Machine-learning estimates, not calculations

Cd$_{2}$GeAs$_{4}$(001) [Pnma] on a Li$_{3}$N(10$\bar{1}$0) [P6/mmm] substrate was studied in ML-estimated r2SCAN+rVV10, where its work of separation equals 0.54 J/m².

Within ML-estimated r2SCAN+rVV10, P213 RuSi(110) on I-43d Th3Sb4(110) is found to have a work of separation of 2.54 J/m².

P21/c Ba2TiO4(10-1) on F-43m TaRuSb(110) was studied in ML-estimated r2SCAN+rVV10, where its work of separation equals 1.72 J/m².

Fm-3m ScSe(100) on Amm2 BaTiO3(100) was studied in ML-estimated r2SCAN+rVV10 (remark: this method failed a lab check: work of separation), where its work of separation equals 2.13 J/m².

Within ML-estimated r2SCAN+rVV10, La(111) on a MoB$_{2}$(01$\bar{1}$2) substrate (remark: this method has passed no lab check, and failed one on pairs that react) is found to have a work of separation of 3.23 J/m².

Within ML-estimated r2SCAN+rVV10, Cu$_{2}$ZnSiTe$_{4}$(001) [I$\bar{4}$2m] on a LaOF(100) [P4/nmm] substrate is found to have a work of separation of 0.8 J/m².

Li(111) [Im$\bar{3}$m] on a Zr$_{2}$Si(101) [I4/mcm] substrate was studied in ML-estimated r2SCAN+rVV10, where its work of separation equals 1.83 J/m².

Within ML-estimated r2SCAN+rVV10, YZn(100) [Pm$\bar{3}$m] on a LaOS(110) [Cmce] substrate (remark: this method failed a lab check: work of separation) is found to have a work of separation of 2.97 J/m².

Pt$_{2}$Ge(10$\bar{1}$1) [P$\bar{6}$2m] on a PtSn$_{2}$(110) [Fm$\bar{3}$m] substrate was studied in ML-estimated r2SCAN+rVV10, where its work of separation equals 2.29 J/m².

Within ML-estimated r2SCAN+rVV10, Er(0001) [P6$_{3}$/mmc] on an Al$_{2}$O$_{3}$(0001) [R$\bar{3}$c] substrate (remark: this method failed a lab check: work of separation) is found to have a work of separation of 2.06 J/m².

Be(0001) [P6$_{3}$/mmc] on a SrSnO$_{3}$(010) [Pnma] substrate was studied in ML-estimated r2SCAN+rVV10 (remark: this method failed a lab check: work of separation), where its work of separation equals 2.49 J/m².

ZnS(110) [F$\bar{4}$3m] on an YOF(0001) [R$\bar{3}$m] substrate was studied in ML-estimated r2SCAN+rVV10, where its work of separation equals 0.29 J/m².

Within ML-estimated r2SCAN+rVV10, TaP(103) [I4$_{1}$md] on a Zr$_{5}$Al$_{3}$C(10$\bar{1}$1) [P6$_{3}$/mcm] substrate is found to have a work of separation of 3.19 J/m².

Zr(0001) on a RuB$_{2}$(110) substrate was studied in ML-estimated r2SCAN+rVV10 (remark: this method has passed no lab check, and failed one on pairs that react), where its work of separation equals 5.11 J/m².

Within ML-estimated r2SCAN+rVV10, Ti$_{8}$C$_{5}$(0001) [R$\bar{3}$m] on a MnPS$_{3}$(001) [C2/m] substrate (remark: this method failed a lab check: work of separation) is found to have a work of separation of 3.33 J/m².

Co$_{2}$MnSn(110) [Fm$\bar{3}$m] on a NdMg$_{2}$(110) [Fd$\bar{3}$m] substrate was studied in ML-estimated r2SCAN+rVV10, where its work of separation equals 2.64 J/m².

Sr$_{2}$In$_{2}$O$_{5}$(100) [Ima2] on a PbS(100) [Fm$\bar{3}$m] substrate was studied in ML-estimated r2SCAN+rVV10, where its work of separation equals 1.12 J/m².

Within ML-estimated r2SCAN+rVV10, I4/mmm NbPd3(112) on P-3m1 Sc2C(0001) is found to have a work of separation of 3.52 J/m².

Within ML-estimated r2SCAN+rVV10, SrAg$_{5}$(0001) [P6/mmm] on a GaF$_{3}$(0001) [R$\bar{3}$c] substrate (remark: this method failed a lab check: work of separation) is found to have a work of separation of 2.16 J/m².

Within ML-estimated r2SCAN+rVV10, ZrC(100) [Fm$\bar{3}$m] on a ThRh$_{3}$(100) [Pm$\bar{3}$m] substrate is found to have a work of separation of 3.68 J/m².

TiGe$_{2}$(010) [Fddd] on a Li$_{2}$Se(111) [Fm$\bar{3}$m] substrate was studied in ML-estimated r2SCAN+rVV10 (remark: this method failed a lab check: work of separation), where its work of separation equals 0.41 J/m².

Within ML-estimated r2SCAN+rVV10, Rh(111) on a ZnTiO$_{3}$(0001) substrate (remark: this method failed a lab check: a work of adhesion's change between two substrates) is found to have a work of separation of 1.39 J/m².

Mo$_{2}$GaC(10$\bar{1}$0) [P6$_{3}$/mmc] on a La$_{2}$O$_{3}$(0001) [P$\bar{3}$m1] substrate was studied in ML-estimated r2SCAN+rVV10 (remark: this method failed a lab check: work of separation), where its work of separation equals 0.79 J/m².

Within ML-estimated r2SCAN+rVV10, ScGe$_{2}$(010) [Cmcm] on a CaF$_{2}$(110) [Fm$\bar{3}$m] substrate (remark: this method failed a lab check: work of separation) is found to have a work of separation of 1.2 J/m².

InP(110) [F$\bar{4}$3m] on an IrF$_{3}$(10$\bar{1}$4) [R$\bar{3}$c] substrate was studied in ML-estimated r2SCAN+rVV10, where its work of separation equals 2.33 J/m².

Within ML-estimated r2SCAN+rVV10, MnSb(10$\bar{1}$0) [P6$_{3}$/mmc] on a SrF$_{2}$(110) [Fm$\bar{3}$m] substrate (remark: this method failed a lab check: work of separation) is found to have a work of separation of 0.4 J/m².

Cmcm ScSi(010) on P4/mmm PdHg(111) was studied in ML-estimated r2SCAN+rVV10, where its work of separation equals 2.99 J/m².

Within ML-estimated r2SCAN+rVV10, Ag$_{2}$O$_{3}$(110) [Fdd2] on a KInTe$_{2}$(110) [I4/mcm] substrate is found to have a work of separation of 1.7 J/m².

Ni(001) on a graphite-type C(0001) substrate was studied in ML-estimated r2SCAN+rVV10 (remark: this method failed its lab check), where its work of separation equals 0.63 J/m².

Within ML-estimated r2SCAN+rVV10, TiGa$_{3}$(112) [I4/mmm] on a CaZnF$_{4}$(001) [I4$_{1}$/a] substrate (remark: this method failed a lab check: work of separation) is found to have a work of separation of 0.88 J/m².

Within ML-estimated r2SCAN+rVV10, Fm-3m Li2S(110) on Fddd RuAl2(001) is found to have a work of separation of 0.95 J/m².

P21/c Pd7Se2(001) on Fm-3m Co2MnGa(110) was studied in ML-estimated r2SCAN+rVV10, where its work of separation equals 3.05 J/m².